Compound; Symmetry; System; Theory; Remark; Result
Mg3Zn12SnS16; I-43m, no. 217; -; ML-hybrid DFT (HSE06); -; estimated band gap 1.8 eV
Mg5CdS6; C2/m, no. 12; point defect S_i; ML-r²SCAN with HSE06 band edges; further charges may be stable; transition level above valence band (+1/0) 0.5 eV
(0 0 1) Cr2CoAl2B2 surface; Cmmm, no. 65; -; ML-DFT (r2SCAN); -; surface energy 2.8 J/m2
Ca2N/SnS monolayer contact; -; -; ML-r²SCAN+rVV10 with HSE06 band edges; this method failed a lab check; electron barrier 0.9 eV
Na3LiNiInO6; C2; -; ML-r²SCAN+U; -; hole mass 4 m_e
SrCoCu2; R-3m, no. 166; -; ML-DFT (r2SCAN); -; plasma frequency 3.9 eV
non-crystalline La14.5Si14.1Sc5.1Ta2.5O63.8; -; -; ML-hybrid DFT (HSE06); a learned potential made the glass; estimated gap with tail states 5.6 eV
film of Hf(0001) on InTaO4(−111); -; -; ML-r²SCAN+rVV10 with HSE06 band edges; -; electron barrier 1.2 eV
KHC2O4; P21/c; (100) surface; an ML model of the study of adsorption in HSE06+D4 (starting from r²SCAN's structures); -; adsorption energy of NH3 by HSE06+D4 -0.9 eV
NiGe (nickel germanide); P6_3/mmc, no. 194; point defect V_Ge (q = 0), Ge-rich; ML-DFT (r2SCAN); -; formation energy 2.0 eV
largely disordered LuY on Al2O3; -; -; ML-DFT (r2SCAN); "a learned potential made the glass; this method failed a lab check"; effective work function 3.3 eV
TaB2(10-12)/CoSi2(111) interface; -; -; ML-r²SCAN+rVV10; this method failed a lab check; work of separation 3.6 J/m²